Estimated by a model fitted to DFT

{"compound": "YGe (111) [Cmcm] on a GaGeTe (0001) [R-3m] substrate", "method": "surrogate r2SCAN+rVV10", "remark": "this method failed a lab check: work of separation", "work of separation [J/m²]": 0.5}
{"compound": "NbN (10-10) [P-6m2] on a SrZrO3 (001) [Pnma] substrate", "method": "surrogate r2SCAN+rVV10", "remark": "this method failed a lab check: work of separation", "work of separation [J/m²]": 1.3}
{"compound": "Pnnm CuSe2(101) on Fm-3m PaAs(100)", "method": "surrogate r2SCAN+rVV10", "work of separation [J/m²]": 2.4}
{"compound": "TaB (001) [Cmcm] on an InTe (100) [Fm-3m] substrate", "method": "surrogate r2SCAN+rVV10", "work of separation [J/m²]": 2}
{"compound": "Sr3P4 (110) [Fdd2] on a BaTiO3 (100) [Amm2] substrate", "method": "surrogate r2SCAN+rVV10", "work of separation [J/m²]": 1.3}
{"compound": "HoS (100) [Fm-3m] on a LaN (100) [Fm-3m] substrate", "method": "surrogate r2SCAN+rVV10", "remark": "this method failed a lab check: work of separation", "work of separation [J/m²]": 1.8}
{"compound": "CrB4 (001) [Pnnm] on a Zn2PN3 (100) [Cmc21] substrate", "method": "surrogate r2SCAN+rVV10", "remark": "this method failed a lab check: work of separation", "work of separation [J/m²]": 2.1}
{"compound": "MgB2 (0001) [P6/mmm] on a MoP (10-10) [P-6m2] substrate", "method": "surrogate r2SCAN+rVV10", "work of separation [J/m²]": 2.9}